Machine-learning estimates, not calculations

At the surrogate HSE06 level, the nearest-neighbour pair of the Ag_Be substitutional defect and substitutional Hf on the Be site in wurtzite BeO shows a binding energy (positive if they attract) (Ag_Be(-1) + Hf_Be(+2) → Ag_Be–Hf_Be(+1)) of 1.42 eV.
According to ML-r2SCAN, Ti_int with charge +2 in SiC in F-43m (3C) has a migration enthalpy of 2.37 eV.
At the ML-estimated HSE06 level, Nb replacing an Al atom beside a C_Al substitution in α-Al2O3 (remark: shallow levels aren't counted) shows a transition level above valence band (+3/+1) of 3.66 eV.
According to ML-HSE06, the W_B substitutional defect and W substituting for B side by side in cubic BAs (remark: shallow levels aren't counted) has a E(+3/+2) − E_VBM of 0.26 eV.
According to ML-HSE06, a vacancy of Si next to interstitial Fe in silicon has a binding energy of the pair in charge state -2 of 1.92 eV.
At the surrogate HSE06 level, substitutional Zr on the Ce sublattice beside Ga substituting for Ce in ceria (CeO2) (remark: shallow levels aren't counted) shows an energy of the 0/-1 transition above the valence band top of 0.9 eV.
At the ML-HSE06 level, the C interstitial and the As-on-O substitution side by side in bixbyite In2O3 in Ia-3 shows a charge-conserving binding energy for As_O(+3) + C_i(+4) → As_O–C_i(+7) of -2.58 eV.
According to ML-estimated r2SCAN, interstitial Br diffusion in Sc2O3 in Ia-3 (bixbyite, charge +3) has a migration barrier of 1.86 eV.
At the estimated HSE06 hybrid DFT level, Hf-site Sc adjacent to vanadium in an interstitial position in monoclinic hafnia (remark: shallow levels aren't counted) shows a transition level above valence band (+1/0) of 3.56 eV.
At the estimated HSE06 level, the C_Si substitutional defect paired with interstitial H at nearest-neighbour distance in zircon-type HfSiO4 (remark: shallow levels aren't counted) shows a ε(+2/+1) − E_V of 0.03 eV.
According to ML-predicted HSE06, a vacancy on the O sublattice and substitutional Mg on the Sn site on neighbouring sites in rutile SnO2 (remark: shallow levels aren't counted) has a CBM-referenced depth of ε(+1/0) of 2.27 eV.
According to ML-predicted r2SCAN, migration of interstitial Au in ZnTe in F-43m (zinc-blende, charge -1) has an activation energy for migration of 0.72 eV.
According to estimated HSE06, a nearest-neighbor pair of W on the Ga site and S at an As site in zinc-blende GaAs has a binding energy of the pair in charge state +1 of 0.41 eV.
According to surrogate HSE06, substitutional P on the Si site and a single Na atom replacing Si on neighbouring sites in beta-Si3N4 in P63/m has a reaction energy gain for Na_Si(-3) + P_Si(-1) → Na_Si–P_Si(-4) of -0.45 eV.
At the ML-estimated HSE06 level, the Se-on-N substitution as a nearest neighbour of one C atom in an interstitial position in wurtzite GaN (remark: shallow levels aren't counted) shows a thermodynamic charge transition level (+3/+2) from the valence band of 0.68 eV.
At the ML-predicted HSE06 level, a complex of substitutional Ga on the O sublattice and Re at a Sn site in litharge-type SnO shows a binding energy (positive if they attract) (Fermi level at mid-gap) of 1.26 eV.
According to ML-estimated HSE06, the Ti_Mg-C_i complex in rock-salt MgO has a binding energy for E_F pinned at mid-gap of 1 eV.
At the ML-predicted HSE06 level, interstitial Fe next to the Ni_i defect in β-Ga2O3 (remark: shallow levels aren't counted) shows a charge transition level (+2/+1) below the conduction band minimum of 1.25 eV.
According to surrogate HSE06, the In_Zr-N_O pair in Hf0.5Zr0.5O2 in hafnia's polar orthorhombic form, with Hf and Zr in alternate (001) planes has a binding energy for In_Zr(-1) + N_O(+4) → In_Zr–N_O(+3) of 1.37 eV.
According to ML-r2SCAN, the +1 state of the P interstitial in CdTe (zinc-blende) has a rate-limiting migration barrier of 0.58 eV.
According to ML-estimated HSE06, F on N's site next to Lu on B's site in cubic BN has a charge-conserving binding energy for F_N(0) + Lu_B(0) → F_N–Lu_B(0) of 2.36 eV.
At the ML-r2SCAN level, Ge atom at an interstitial site with charge 0 in tetragonal ZrO2 shows a long-range migration barrier of 1.29 eV.
According to ML-estimated HSE06, a complex of Ge on the W site and a Fe atom at an interstitial site in 2H-WSe2 in P63/mmc has a pair binding energy for a Fermi level at the valence band's top of 0.71 eV.
At the surrogate HSE06 level, a Sb_Si substitution paired with substitutional Se on the Si sublattice in zinc-blende SiGe (an ordered alloy) shows a Fermi-level-dependent binding energy at the valence band's top of -0.55 eV.